Rough figures, taken from calculations and perturbed at random.

For the barrier height for holes going from ZrS<sub>2</sub> to Mo<sub>0.75</sub>W<sub>0.25</sub>Se<sub>2</sub> for 1L-Mo<sub>0.75</sub>W<sub>0.25</sub>Se<sub>2</sub>/1L-ZrS<sub>2</sub> (remark: this method failed a lab check: barrier for holes), the approximate r2SCAN+rVV10 with HSE06 band edges value is about -1.31 eV.
Property: barrier height for holes going from MoSe<sub>2</sub> to ScOBr; system: 1L-ScOBr/1L-MoSe<sub>2</sub> (remark: this method failed a lab check: barrier for holes); approximate r2SCAN+rVV10 with HSE06 band edges value: about 2.35 eV.
If you need the barrier height for holes going from In<sub>2</sub>Se<sub>3</sub>-tet to WS<sub>2</sub> for WS2 on In2Se3-tet (remark: this method failed a lab check: barrier for holes), approximate r2SCAN+rVV10 with HSE06 band edges gives about 0.61 eV.
We consider 1L-GeH/1L-HfSe<sub>2</sub> (remark: unreliable, as it has next to no gap; this method failed a lab check: barrier for holes), for which the approximate r2SCAN+rVV10 with HSE06 band edges barrier height for holes going from HfSe<sub>2</sub> to GeH is -0.83 eV.
Result for 1L-Mo<sub>0.25</sub>W<sub>0.75</sub>Te<sub>2</sub>/1L-PtSTe (remark: this method failed a lab check: barrier for holes), approximate r2SCAN+rVV10 with HSE06 band edges level, barrier height for holes going from PtSTe to Mo<sub>0.25</sub>W<sub>0.75</sub>Te<sub>2</sub>: 0.4 eV.
Within the approximate r2SCAN+rVV10 with HSE06 band edges approximation, the barrier height for holes going from WSSe to PtS<sub>2</sub> for 1L-PtS<sub>2</sub>/1L-WSSe (remark: this method failed a lab check: barrier for holes) takes the value 1.4 eV.
Note on GaSe on ZrNBr (remark: this method failed a lab check: barrier for holes): barrier height for holes going from ZrNBr to GaSe with approximate r2SCAN+rVV10 with HSE06 band edges is about -0.52 eV.
Evaluating the barrier height for holes going from PtTe<sub>2</sub> to SnS for SnS on PtTe2 (remark: this method failed a lab check: barrier for holes) with approximate r2SCAN+rVV10 with HSE06 band edges gives about 0.40 eV.
According to approximate r2SCAN+rVV10 with HSE06 band edges, the barrier height for holes going from WSeS to Mo<sub>0.25</sub>W<sub>0.75</sub>Te<sub>2</sub> for 1L-Mo<sub>0.25</sub>W<sub>0.75</sub>Te<sub>2</sub>/1L-WSeS (remark: this method failed a lab check: barrier for holes) equals -0.5 eV.
Within the approximate r2SCAN+rVV10 with HSE06 band edges approximation, the barrier height for holes going from BiOBr to InSe for InSe on BiOBr (remark: this method failed a lab check: barrier for holes) takes the value about -1.32 eV.
For 1L-SnSe<sub>2</sub>/1L-In2Se3-oct (remark: this method failed a lab check: barrier for holes), the barrier height for holes going from In<sub>2</sub>Se<sub>3</sub>-oct to SnSe<sub>2</sub> at the approximate r2SCAN+rVV10 with HSE06 band edges level of theory is about -0.79 eV.
If approximate r2SCAN+rVV10 with HSE06 band edges is used for 1L-In2Se3-tet/1L-In2Se3-oct (remark: unreliable, as it has next to no gap; this method failed a lab check: barrier for holes), the resulting barrier height for holes going from In<sub>2</sub>Se<sub>3</sub>-oct to In<sub>2</sub>Se<sub>3</sub>-tet is about -1.0 eV.
